# Values estimated by a neural network (not first-principles results)

At the ML-r2SCAN level, La6Y9Ga15Si10 in P3 shows an elastic stiffness C11 of 158 GPa. At the ML-r2SCAN level, GaInSb in F-43m shows an elastic stiffness C11 of 60 GPa. According to ML-r2SCAN+rVV10, C6H4O2NI in P21 has an elastic stiffness C11 of 21 GPa. At the ML-r2SCAN level, CoFe2GaRuSc10 in C2/m shows an elastic stiffness C11 of 116 GPa.